* non-crystalline Ge0.7Mg0.16La0.1Nb0.04O1.81: ML-r2SCAN+rVV10 (remark: a learned potential made the glass) ΔE_f -2.14 eV per atom
* non-crystalline aluminum silicon oxynitride (Al0.8Si0.2O1.244N0.237): ML-r2SCAN+rVV10 (remark: a learned potential made the glass) ΔE_f -2.82 eV per atom
* non-crystalline hafnium yttrium strontium oxynitride (Hf0.69Y0.17Sr0.14O0.982N0.529): ML-r2SCAN+rVV10 (remark: a learned potential made the glass) ΔE_f -2.97 eV per atom
* non-crystalline hafnium magnesium oxynitride (Hf0.87Mg0.13O1.503N0.245): ML-r2SCAN+rVV10 (remark: a learned potential made the glass) ΔE_f -3.36 eV per atom
* non-crystalline Zn0.84H0.16 (mass density 2.381 g cm⁻³): ML-r2SCAN+rVV10 (remark: a learned potential made the glass) ΔE_f 0.16 eV per atom
* amorphous Ba36S8Se24Ti32: ML-r2SCAN+rVV10 (remark: a learned potential made the glass) ΔE_f -1.03 eV per atom
* a-Fe0.66Nb0.34: ML-r²SCAN (remark: a learned potential made the glass) ΔE_f 0.15 eV per atom
* non-crystalline Si0.57Al0.28Y0.15O1.78: ML-r2SCAN+rVV10 (remark: a learned potential made the glass) ΔE_f -3.16 eV per atom